However they are worded, all statements below give machine-learned estimates of the named method's results, not calculations or measurements. Some random noise has been added.

The value we adopt for the estimated r2SCAN interfacial dopant segregation energy of one S atom in place of a host Si atom placed at the ZrGe-on-Si(001) interface (remark: an idealized interface) is about -2.6 eV.
For a single Sc interstitial at the interface between TaCr2 and Si(111) (remark: an idealized interface), the interface segregation energy at the estimated r2SCAN level of theory is about -2.48 eV.
As for an extra Hf atom between lattice sites sitting between the AuZn film and the Ge(001) surface (remark: an idealized interface), the interfacial segregation energy with estimated r2SCAN comes out at -2.8 eV.
The estimated r2SCAN prediction for the segregation energy of the W interstitial at the WGe2/Si(111) interface (remark: an idealized interface) is about -2.2 eV.
We consider a single Mo interstitial at the junction of Y5Ge3 (Mn5Si3 type) and Ge(111) (remark: an idealized interface), for which the estimated r2SCAN segregation energy is -3.5 eV.
For an extra H atom between lattice sites at the boundary between Si(111) and a film of WC (remark: an idealized interface), the estimated r2SCAN interfacial segregation energy is about -0.8 eV.
Evaluating the dopant segregation energy (best interface site relative to the semiconductor interior, negative if the interface is preferred) for an extra Na atom between lattice sites placed at the Er5Si3-on-Si(001) interface (remark: an idealized interface) with estimated r2SCAN gives -1.48 eV.
The interfacial segregation energy obtained with estimated r2SCAN for an interface between amorphous Nb2O5 and Si(001) containing B on the Si sublattice (remark: an idealized interface; a learned potential made the glass) is -0.6 eV.
Applied to interstitial W at the interface between ScGe and Si(001) (remark: an idealized interface), estimated r2SCAN gives the segregation energy (dopant energy at the best interface site minus that inside the semiconductor) as -3.0 eV.
The estimated r2SCAN value of the interfacial dopant segregation energy for Ag at an interstitial site at the plane of contact between CuAl2 and Si(001) (remark: an idealized interface) is about -2.3 eV.
